compound; functional; interface energy [J/m2]
Li/6H-SiC(0001); ML-r²SCAN; 1.21
Ti5Sn3 on InP(001); ML-r²SCAN; -0.45